Calcium vacancy hopping in CaMgZn (#38) (path: the easiest) was studied in ML-r2SCAN on a learned potential's paths, where its migration barrier E_m equals 0.58 eV.

Within ML-HSE06 on a learned potential's paths, magnesium vacancy hopping in magnesium tungstate (MgWO₄) (#88) (ion charge: 2, path: the easiest) is found to have a migration barrier E_m of 1.43 eV.

Interstitial fluorine diffusion in Cs₂In₂(SeO₃)₃F₂ (#8) (ion charge: -1, path: the easiest) was studied in ML-HSE06 on a learned potential's paths, where its migration barrier E_m equals 0.36 eV.

Within ML-r2SCAN on a learned potential's paths, In migration by the vacancy mechanism in AuIn4 (Ccce) (path: the easiest) is found to have a migration barrier E_m of 0.32 eV.

Within ML-r2SCAN on a learned potential's paths, boron vacancy hopping in ErCo₂B₂ (#139) (path: the easiest) is found to have a migration barrier E_m of 3.68 eV.

Within ML-r2SCAN on a learned potential's paths, interstitial oxygen diffusion in PtSeO₅ (#14) (path: the easiest) is found to have a migration barrier E_m of 0.86 eV.

Within ML-HSE06 on a learned potential's paths, cesium vacancy hopping in CsHoO₂ (#194) (ion charge: 2, path: the easiest) is found to have a migration barrier E_m of 0.33 eV.

Oxygen vacancy hopping in Y₂ZrMoO₈ (#82) (ion charge: -2, path: the easiest) was studied in ML-r2SCAN on a learned potential's paths, where its migration barrier E_m equals 0.55 eV.